Machine-learning estimates, not calculations

Crystal	Theory	Remark	W$_{sep}$ [J/m^2]
I4/mcm Fe2B(101) on P-3m1 HfTe2(0001)	ML-r2SCAN+rVV10	-	0.93
LaMg(100)/Mn$_{3}$Ga(001) stack	ML-r2SCAN+rVV10	-	2.39
Ti$_{3}$InN(111)/aluminum(110) stack	ML-r2SCAN+rVV10	-	2.93
SrNbO$_{3}$(101)/barium oxide (100) stack	ML-r2SCAN+rVV10	this method failed a lab check: work of separation	2.73
SrSn(111)/LaCd(110) stack	ML-r2SCAN+rVV10	-	1.47
Fm-3m Li2Te(110) on Immm RbO(011)	ML-r2SCAN+rVV10	-	0.28
MgPd(110)/AgLaOS(001) stack	ML-r2SCAN+rVV10	this method failed a lab check: work of separation	1.64
silver(110)/sodium(100) stack	ML-r2SCAN+rVV10	-	1.32
I4/mmm Pt2Si(112) on Fm-3m LaS(100)	ML-r2SCAN+rVV10	-	2.2
barium tungstate (001) with a copper(001) overlayer	ML-r2SCAN+rVV10	this method failed a lab check: a work of adhesion's change between two substrates	0.72
P-6m2 ZrTe(10-10) on Pnnm CuSe2(101)	ML-r2SCAN+rVV10	-	0.32
Ni$_{3}$Sn$_{4}$(20-1)/zirconium molybdate (20-1) stack	ML-r2SCAN+rVV10	this method failed a lab check: work of separation	0.71